ML estimates for possibly hypothetical materials (not calculations)

With ML-r2SCAN+rVV10, we obtain for Si–Y–O–N glass (28.7 at.% Si, 9.6 at.% Y, 42 at.% O and 19.8 at.% N) (remark: a learned potential made the glass) a mass density (ρ) of 3.37 g cm⁻³.

Calculations on non-crystalline CoZrB (atomic ratio Co:Zr:B = 57:22:21) with ML-DFT-r2SCAN (remark: a learned potential made the glass) yield a mass density (ρ) of 7.72 g cm⁻³.

Calculations on non-crystalline FeCoB (atomic ratio Fe:Co:B = 65:10:25) with ML-DFT-r2SCAN (remark: a learned potential made the glass) yield a mass density (ρ) of 7.38 g cm⁻³.

With ML-r2SCAN+rVV10, we obtain for amorphous Y70Al11Zr10Hf9 oxynitride with 5% N (remark: a learned potential made the glass) a mass density (ρ) of 5.42 g cm⁻³.